Estimated by a model fitted to DFT

estimated HSE06 run on HfO2 in Pca21, Re on the Hf sublattice with I at a site normally held by O as its nearest neighbour finished: binding energy (positive if they attract) (Fermi level at mid-gap) = 0.34 eV
ML-HSE06 run on crystalline InGaZnO4, with Ga and Zn ordered in rows, one Sb atom in place of a host Ga atom adjacent to an empty Ga lattice site finished: binding energy (positive if they attract) (Sb_Ga(+2) + v_Ga(-2) → Sb_Ga–v_Ga(0)) = 1.96 eV
ML-estimated HSE06 run on cubic Sc2O3 in Ia-3, B occupying one Sc site next to F substituting for O finished: binding energy (positive if they attract) (B_Sc(0) + F_O(+1) → B_Sc–F_O(+1)) = 0.73 eV
ML-estimated HSE run on zinc-blende SiC, complex of interstitial vanadium and F on the Si site finished: association energy (F_Si^{+1} + vanadium_i^{+2} → (F_Si–vanadium_i)^{+3}, isolated defects minus complex) = 1.23 eV
ML-estimated HSE06 run on tetragonal GeO2, nearest-neighbour configuration of N on the O sublattice and one Co atom in an interstitial position finished: fixed-charge binding energy (q = +1) = 1.6 eV
ML-estimated HSE06 run on monoclinic ZrO2, first-neighbour pair formed by an empty O lattice site and the Zn_Zr substitutional defect finished: binding energy (positive if they attract) (Zn_Zr(0) + v_O(+2) → Zn_Zr–v_O(+2)) = 1.17 eV
ML-HSE06 run on zinc-blende GaAs, Cl substituting for As as a nearest neighbour of a vacancy left by a missing As atom finished: binding energy with pair and constituents neutral = 1.4 eV
ML-predicted HSE06 run on α-SnO in P4/nmm, Hf_Sn substitutional defect adjacent to the H interstitial finished: binding energy with the Fermi level at the conduction band's bottom = 0.15 eV
surrogate HSE06 run on zinc-blende InP, Ga_P substitutional defect and one Cl atom in place of a host P atom side by side finished: binding energy evaluated at the valence band's top = -0.38 eV
ML-HSE06 run on wurtzite AlN in P63mc, one Zn atom in place of a host Al atom in the first coordination shell of substitutional Sb on the Al site finished: binding energy (positive if they attract) (Sb_Al(+2) + Zn_Al(-1) → Sb_Al–Zn_Al(+1)) = 1.12 eV
ML-HSE06 run on bulk 2H-MoS2, Ba_Mo substitution paired with a C atom at an interstitial site finished: binding energy (positive if they attract) (Ba_Mo(-1) + C_i(+1) → Ba_Mo–C_i(0)) = 2.07 eV
surrogate HSE06 run on 2H-WSe2, nearest-neighbor pair of phosphorus replacing a selenium atom and gallium replacing a tungsten atom finished: charge-neutral pair binding energy = 0.74 eV